| crystal | space group | case | method | remark | result |
|---|---|---|---|---|---|
| Rh3Ga | P63/mmc, no. 194 | (10-10) surface | ML-r²SCAN | - | surface energy 1.72 J/m^2 |
| bilayer of ScHCl | - | - | ML-r²SCAN+rVV10 | this method failed a lab check | work of separation 0.232 J/m^2 |
| Ta(110) on Mo2C(111) (ζ-Fe2N structure) | - | - | ML-r²SCAN+rVV10 | this method failed a lab check | work of separation 4.55 J/m^2 |
| CaCO3 | R-3, no. 148 | calcium self-interstitial | ML-HSE06 | further charges may be stable | (1+/0) CTL above the VBM 4.86 eV |